Predictions of a model fitted to DFT for materials that may not exist (not simulated directly)

ML-DD-RSH-CAM predicts that a N dopant on a Te site in AgZn2InTe4 [I-42m, #121] (remark: further charges may be stable) has a (1-/0) thermodynamic transition level above the valence band edge of 0.04 eV. ML-r2SCAN gives BaMnGa3 [R3, #146] a modulus of rigidity (G) of 29.0 GPa. ML-HSE06 gives MgGaAlON2 [Cmc21, #36] an estimated energy band gap of 3.95 eV. an ML model of a dielectric-dependent hybrid + SOC gives the CaSnO3/SrGeO3 heterojunction, (001) orientation, at the in-plane lattice constant of LSAT (remark: this method failed a lab check) a VBM of CaSnO3 relative to SrGeO3 of -0.78 eV. ML-r²SCAN+rVV10 predicts that SiO2–Ta2O5 glass (95.3 mol% SiO2, 4.7 mol% Ta2O5) (remark: a learned potential made the glass) has an E of 67 GPa. ML-r²SCAN+rVV10 with HSE06 band edges predicts that Sb vacancy in SrSb4S7 [P21/m] (in the growth that favours it most) (remark: further charges may be stable) has a midgap formation energy of 0.71 eV. ML-r²SCAN+rVV10 with HSE06 band edges predicts that the CaIr2P2(0001) [P3221]/In2Ge2O7(010) [C2/m] heterointerface has a VBM of CaIr2P2 relative to In2Ge2O7 of 3.69 eV. ML-r²SCAN+rVV10 predicts that Sn2YSe3 [C2/m] has a modulus of rigidity (G) of 18.7 GPa. ML-r²SCAN+rVV10 predicts that P-3m1 SrZn2P2(10-11) on P42/nmc ZrO2(100) (remark: this method failed a lab check) has a work of separation per unit area of 1.03 J/m². ML-r²SCAN+rVV10 predicts that P63/mmc Hf(10-10) on P63/mmc CrSb(10-10) (remark: this method failed a lab check) has a work of separation per unit area of 2.98 J/m². ML-r2SCAN gives a dilute Nb impurity in bcc elemental tantalum an impurity solution energy relative to its pure element of 0.06 eV. an ML model of the study of adsorption in HSE06+D4 (starting from r²SCAN's structures) gives the (110) facet of TaAg2 [Immm, #71] a HSE06-D4 Ead of H of -0.83 eV.